ML-r²SCAN+rVV10 with HSE06 band edges predicts that Rh(001)/BeAl2O4(100) has an electron barrier of 5.41 eV.
ML-r²SCAN+rVV10 predicts that a-N0.64Te0.36 (2.604 g/cm3) (remark: a learned potential made the glass) has a Young's modulus of 65 GPa.
ML-r²SCAN+rVV10 gives In(001)/1L-WS2 a unrelaxed work of separation of 0.38 J/m².
ML-DFT-r2SCAN predicts that Ti2Fe3Si(11-24) surface (space group P63/mmc, no. 194) has a work function of 3.96 eV.
ML-DFT-r2SCAN gives a neutral vanadium vacancy in HCuVO4 (space group Imma, no. 74) (vanadium chemical potential at its upper limit) a formation energy of 11.38 eV.
ML-DFT-r2SCAN gives AlCrN3 (space group P321, no. 150) a mean lattice thermal conductivity with one isotope of each element at 300 K by the Boltzmann equation in r2SCAN of 31.4 W/(m K).
ML-DFT-r2SCAN gives YNbO4(001) surface (space group P2/c, no. 13) a surface energy of 1.10 J/m2.
ML-r²SCAN+U predicts that FeAm2(SO4)2(TeO3)2 (space group P-1, no. 2) has a formation energy of -2.00 eV/atom.